ML-r2SCAN+rVV10 predicts that the (0 0 1) face of LaCuSeS (P2₁/c, monoclinic) has an E_vac − E_VBM of 5.13 eV.

ML-DD-RSH-CAM gives Fᵢ in Na₈Se₈BrO₂₄F₇ (P2₁, monoclinic) (remark: further charges may be stable) a (-1/0) charge transition level above the VBM of 4.17 eV.

ML-HSE06 predicts that SrP₂SeO₉ (Pnma, orthorhombic) has an estimated bandgap of 5.35 eV.

ML-r2SCAN gives iron-cobalt-boron metallic glass (55 at.% Fe, 37 at.% Co and 8 at.% B) (remark: a learned potential made the glass) a mass density ρm of 7.96 g/cm^3.

ML-r2SCAN on a learned potential's paths predicts that Cd diffusing interstitially in ordered Mg₀.₂₅Cd₀.₇₅ (Pm3̄m, cubic) (path: the easiest) has an E_mig of 0.01 eV.

ML-r2SCAN with HSE06 band edges predicts that the Pd₅B₂/Si(111) interface, with interfacial Ge (remark: this method failed a lab check) has an n-type Schottky barrier height of 0.60 eV.

ML-r2SCAN predicts that Rb3La2Ge3F17 (P1) has a static dielectric constant of 10.0.

ML-r2SCAN predicts that the (1 0 1̄) face of La₂PtGaZn (P2₁/m, monoclinic) has a surface energy σ of 0.87 J m⁻².

ML-r2SCAN gives the (001) surface of WIr2 (Pbca) a surface energy σ of 3.03 J m⁻².

ML-r2SCAN+rVV10 with HSE06 band edges predicts that orthorhombic Ag₂BaSnS₄(001) covered by orthorhombic CrB(010) (remark: this method failed a lab check) has an n-type Schottky barrier height of 0.90 eV.

ML-r2SCAN gives Mn₂GaB₂ (Cmmm, orthorhombic) a Drude plasma frequency of 3.67 eV.

ML-r2SCAN+rVV10 predicts that tetragonal Hf₃Ge₂(100) on a tetragonal Ba₂ZrS₄(001) substrate (remark: this method failed a lab check) has an interface separation energy of 1.53 J m⁻².